Approximate values from a learned model for materials that may not exist (not calculations).

Q: What does ML-r2SCAN+rVV10 give for the tetragonal InTlSe2(102) surface (I-42d, No. 122) (from the bulk band edges)?
A: The ionization potential is 5.5 eV.

Q: What does ML-HSE06 give for the monoclinic BaB2O4(11-1) surface (C2/c, No. 15) (from the bulk band edges)?
A: The ionization potential is 7.2 eV.

Q: What does ML-HSE06 give for the elpasolite SmNaRb2F6(111) surface (from the bulk band edges) (remark: 4f levels left out)?
A: The ionization potential is 7.8 eV.

Task: estimate the ML-r2SCAN+U result for the (11-1) surface of ScNbO4 (C2/c) (from the bulk band edges).
Answer: ionization potential 6.4 eV

Task: estimate the ML-r2SCAN+rVV10 result for the hexagonal PdHg2Ca4Se7(11-23) surface (P63mc, No. 186) (from the bulk band edges).
Answer: ionization potential 5.1 eV

Q: What does ML-r²SCAN give for the (110) surface of Rb3POS3 (Cmc21) (from the bulk band edges)?
A: The ionization potential is 4.5 eV.

Q: What does ML-r²SCAN give for the (0001) surface of DyBaPO (R-3m) (from the bulk band edges) (remark: 4f levels left out)?
A: The ionization potential is 2.0 eV.

Task: estimate the ML-HSE06 result for the trigonal Mg2SrSb2(0001) surface (P-3m1, No. 164) (from the bulk band edges).
Answer: ionization potential 4.1 eV

Q: What does ML-r²SCAN give for the orthorhombic Ta2Ca3O8(100) surface (Cmce, No. 64) (from the bulk band edges)?
A: The ionization potential is 6.6 eV.

Q: What does ML-HSE06 give for the orthorhombic GeS2(011) surface (Imma, No. 74) (from the bulk band edges)?
A: The ionization potential is 6.8 eV.

Q: What does ML-r²SCAN give for the orthorhombic NaK3P2O7(011) surface (C2221, No. 20) (from the bulk band edges)?
A: The ionization potential is 5.1 eV.

Task: estimate the ML-r²SCAN result for the rhombohedral CaSnAl2O6(2-1-13) surface (R-3, No. 148) (from the bulk band edges).
Answer: ionization potential 7.4 eV

Q: What does ML-r²SCAN give for the (20-1) surface of Li5Zr4NbO13 (C2) (from the bulk band edges)?
A: The ionization potential is 6.9 eV.

Q: What does ML-HSE06 give for the tetragonal Bi3Fe4AlSrO13(001) surface (I-4, No. 82) (from the bulk band edges)?
A: The ionization potential is 6.0 eV.

Q: What does ML-r²SCAN give for the orthorhombic AlLaO3(100) surface (Pnma, No. 62) (from the bulk band edges)?
A: The ionization potential is 6.6 eV.

Task: estimate the ML-HSE06 result for the beta-In2S3(100) surface (from the bulk band edges).
Answer: ionization potential 6.7 eV

Q: What does ML-HSE06 give for the trigonal SnTi6Ba2O15(0001) surface (P-3m1, No. 164) (from the bulk band edges)?
A: The ionization potential is 5.1 eV.

Task: estimate the ML-r²SCAN result for the (210) surface of Ca9Sn5Se14 (Fm-3c) (from the bulk band edges).
Answer: ionization potential 4.0 eV

Q: What does ML-r2SCAN+rVV10 give for the monoclinic K2SbAsS4(012) surface (Pc, No. 7) (from the bulk band edges)?
A: The ionization potential is 5.0 eV.

Q: What does ML-r2SCAN+rVV10 give for the hexagonal Ni7Fe2TeO13(10-12) surface (P-62c, No. 190) (from the bulk band edges)?
A: The ionization potential is 5.6 eV.

Task: estimate the ML-HSE06 result for the rhombohedral Y2Li3I9(11-20) surface (R-3c, No. 167) (from the bulk band edges).
Answer: ionization potential 7.0 eV

Q: What does ML-HSE06 give for the (110) surface of CsBi2VO6 (P-1) (from the bulk band edges)?
A: The ionization potential is 5.6 eV.

Q: What does ML-HSE06 give for the monoclinic CoRb3P2(110) surface (C2/c, No. 15) (from the bulk band edges)?
A: The ionization potential is 2.1 eV.

Q: What does ML-HSE06 give for the monoclinic BiPr3O3(20-3) surface (C2/m, No. 12) (from the bulk band edges) (remark: 4f levels left out)?
A: The ionization potential is 3.1 eV.

Q: What does ML-r²SCAN give for the monazite-type YPO4(10-2) surface (from the bulk band edges)?
A: The ionization potential is 7.8 eV.

Task: estimate the ML-r2SCAN+U result for the (101) surface of Ti3Tc2O10 (I41md) (from the bulk band edges).
Answer: ionization potential 6.3 eV

Q: What does ML-HSE06 give for the (001) surface of LiH2PO4 (Cmm2) (from the bulk band edges)?
A: The ionization potential is 8.8 eV.

Q: What does ML-HSE06 give for the (001) surface of Ba2CdGe2OS6 (P-421m) (from the bulk band edges)?
A: The ionization potential is 5.9 eV.

Q: What does ML-r2SCAN+rVV10 give for the triclinic C10H15Cl(011) surface (P-1, No. 2) (from the bulk band edges)?
A: The ionization potential is 5.6 eV.

Q: What does ML-r2SCAN+U give for the (0001) surface of KBa2FeGe2O8 (P-3m1) (from the bulk band edges)?
A: The ionization potential is 4.9 eV.

Task: estimate the ML-HSE06 result for the monoclinic Cu2GeF8(100) surface (C2/m, No. 12) (from the bulk band edges).
Answer: ionization potential 10.1 eV

Task: estimate the ML-HSE06 result for the trigonal InRbSiO4(10-10) surface (P31c, No. 159) (from the bulk band edges).
Answer: ionization potential 7.2 eV